| Formula | Method | Remark | Energy of formation (E_form) [eV atom⁻¹] |
|---|---|---|---|
| GaGeSiSe glass (atomic ratio Ga:Ge:Si:Se = 30:35:16:19) | ML-r2SCAN+D3 | a learned potential made the glass | -0.2 |
| SbTeS glass (atomic ratio Sb:Te:S = 20:51:29) | ML-r2SCAN+D3 | a learned potential made the glass | 0.0 |
| GeSiAsSe glass (atomic ratio Ge:Si:As:Se = 41:16:10:33) | ML-r2SCAN+D3 | a learned potential made the glass | -0.1 |
| AsSe glass (atomic ratio As:Se = 33:67) | ML-r2SCAN+D3 | a learned potential made the glass | 0.0 |
| GeSiTe glass (atomic ratio Ge:Si:Te = 28:14:58) | ML-r2SCAN+D3 | a learned potential made the glass | 0.1 |
| Si–Al–Y–O–N glass (28.4 at.% Si, 8.9 at.% Al, 1.6 at.% Y, 38.5 at.% O and 22.6 at.% N) | ML-r2SCAN | a learned potential made the glass | -2.2 |
| AsSe glass (atomic ratio As:Se = 36:64) | ML-r2SCAN+D3 | a learned potential made the glass | 0.0 |
| SiSbTeS glass (atomic ratio Si:Sb:Te:S = 24:15:22:39) | ML-r2SCAN+D3 | a learned potential made the glass | -0.4 |
| La–Te–O–N glass (26.2 at.% La, 13.5 at.% Te, 48.2 at.% O and 12.1 at.% N) | ML-r2SCAN | a learned potential made the glass | -2.4 |
| SiSe glass (atomic ratio Si:Se = 41:59) | ML-r2SCAN+D3 | a learned potential made the glass | -0.3 |
| Si–Ti–O glass (25.3 at.% Si, 8 at.% Ti and 66.7 at.% O) | ML-r2SCAN | a learned potential made the glass | -2.9 |
| Sr–Si–Al–O glass (17.1 at.% Sr, 13.1 at.% Si, 10.6 at.% Al and 59.2 at.% O) | ML-r2SCAN | a learned potential made the glass | -3.2 |
| amorphous Ge43Si57 | ML-r2SCAN+D3 | a learned potential made the glass | -0.4 |
| SiSbSe glass (atomic ratio Si:Sb:Se = 10:28:62) | ML-r2SCAN+D3 | a learned potential made the glass | -0.3 |
| Si–Al–Y–O glass (19.5 at.% Si, 10.8 at.% Al, 5.8 at.% Y and 63.9 at.% O) | ML-r2SCAN | a learned potential made the glass | -3.1 |
| Y–Ta–Si–O–N glass (13.2 at.% Y, 12.1 at.% Ta, 10.3 at.% Si, 51.5 at.% O and 12.9 at.% N) | ML-r2SCAN | a learned potential made the glass | -2.8 |
| GeAsTe glass (atomic ratio Ge:As:Te = 25:28:47) | ML-r2SCAN+D3 | a learned potential made the glass | 0.1 |
| GeTeSe glass (atomic ratio Ge:Te:Se = 22:69:9) | ML-r2SCAN+D3 | a learned potential made the glass | 0.1 |
| AsSbSe glass (atomic ratio As:Sb:Se = 21:12:67) | ML-r2SCAN+D3 | a learned potential made the glass | 0.0 |
| Si–Ta–Y–O–N glass (28.1 at.% Si, 4 at.% Ta, 4 at.% Y, 48 at.% O and 16 at.% N) | ML-r2SCAN | a learned potential made the glass | -2.5 |
| amorphous Sb63La26Al11 oxide | ML-r2SCAN | a learned potential made the glass | -2.4 |
| Si–Sr–Al–O glass (24 at.% Si, 8.9 at.% Sr, 4.1 at.% Al and 63 at.% O) | ML-r2SCAN | a learned potential made the glass | -3.1 |
| GeSiTeS glass (atomic ratio Ge:Si:Te:S = 27:16:28:29) | ML-r2SCAN+D3 | a learned potential made the glass | -0.2 |
| amorphous As27Si7Se39Te27 | ML-r2SCAN+D3 | a learned potential made the glass | 0.0 |
| Si–Sr–O–N glass (32.9 at.% Si, 1.7 at.% Sr, 60.8 at.% O and 4.6 at.% N) | ML-r2SCAN | a learned potential made the glass | -2.8 |
| Si–La–Ti–O glass (16 at.% Si, 13.9 at.% La, 5.7 at.% Ti and 64.3 at.% O) | ML-r2SCAN | a learned potential made the glass | -3.3 |
| Si–Ta–O–N glass (23.1 at.% Si, 11.9 at.% Ta, 42.9 at.% O and 22.1 at.% N) | ML-r2SCAN | a learned potential made the glass | -2.2 |
| amorphous As34Al14Te46Se6 | ML-r2SCAN+D3 | a learned potential made the glass | -0.1 |
| Si–Sr–Sc–O glass (21.5 at.% Si, 13 at.% Sr, 3.8 at.% Sc and 61.7 at.% O) | ML-r2SCAN | a learned potential made the glass | -3.2 |
| amorphous As57Al38Ti5 oxide | ML-r2SCAN | a learned potential made the glass | -2.4 |
| GeSiSbTe glass (atomic ratio Ge:Si:Sb:Te = 4:9:23:64) | ML-r2SCAN+D3 | a learned potential made the glass | 0.0 |
| SbTeSe glass (atomic ratio Sb:Te:Se = 19:59:22) | ML-r2SCAN+D3 | a learned potential made the glass | 0.0 |